Surrogate-model predictions

ML-HSE06 predicts that the Ga-on-Ti substitution immediately neighbouring one Zr atom in place of a host Ti atom in rutile (TiO2) has a binding energy for Ga_Ti(+1) + Zr_Ti(0) → Ga_Ti–Zr_Ti(+1) of 0.04 eV.
ML-HSE06 predicts that an extra F atom between lattice sites paired with one P atom in place of a host Ga atom at nearest-neighbour distance in wurtzite GaN has a stabilization energy of the pair in P_Ga(+2) + F_i(-1) → P_Ga–F_i(+1) of 1.11 eV.